## Rb3Tl3CaBr8 (R-3m)
ML-r2SCAN+rVV10 results
energy separation between the two lowest conduction bands: 0.40 eV

## PbBi2Nb2O9 (Cmcm)
ML-r2SCAN+SOC results
valence-band spin splitting Δ_v: 0.00 meV